Values estimated by a neural network for materials that may not exist (not first-principles results).

At the ML-r²SCAN+rVV10 level, a film of WB(001) (I4_1/amd) on Mo5Si3(110) (I4/mcm) (remark: this method failed a lab check) shows a work of separation (WoS) of 4.75 J/m2.